Surrogate-model predictions (not calculations):

ML-r2SCAN+rVV10 gives CdBiSb (#2) a lowest free-carrier plasma energy of 3.1 eV.
ML-r2SCAN gives BaNi2Ge2 (I4/mmm) a lowest free-carrier plasma energy of 3.4 eV.
ML-r2SCAN predicts that La10Hf3Al2Zn5 (#11) has a lowest free-carrier plasma energy of 1.3 eV.
ML-r2SCAN gives Ca2Mg3Pt4 (#12) a lowest free-carrier plasma energy of 3.6 eV.
ML-r2SCAN predicts that Ag6RhF12 (#148) has a lowest free-carrier plasma energy of 0.4 eV.
ML-r2SCAN gives Ca2GaRh (P4/mmm) a lowest free-carrier plasma energy of 5.1 eV.
ML-r2SCAN gives Y3CS2 (#12) a lowest free-carrier plasma energy of 3.7 eV.
ML-r2SCAN predicts that La3Cu2Zn (#62) has a lowest free-carrier plasma energy of 1.8 eV.